Approximate values from a learned model for real and hypothetical materials (not simulated directly).

Compound	Method	Remark	Result
SrZrO₃/Ba₀.₅Pb₀.₅TiO₃ heterojunction, (001) orientation, at the in-plane lattice constant of SrTiO₃	an ML model of a dielectric-dependent hybrid + spin-orbit coupling	this method failed a lab check	band offset CBM(Ba₀.₅Pb₀.₅TiO₃) − CBM(SrZrO₃) -1.95 eV
β-Al0.75Ga1.25O3/β-Al1.5In0.5O3 on β-Al0.5In0.25Ga1.25O3(001)	an ML model of a dielectric-dependent hybrid + spin-orbit coupling	this method failed a lab check	band offset CBM(β-Al₁.₅In₀.₅O₃) − CBM(β-Al₀.₇₅Ga₁.₂₅O₃) 0.22 eV